Estimated by a model fitted to DFT

formula; functional; remark; interfacial work of separation [J m⁻²]
Sb(0001)/Sc-terminated ScB2(11−21); ML-r2SCAN+rVV10; this method has passed no lab check, and failed one on pairs that react; 1.4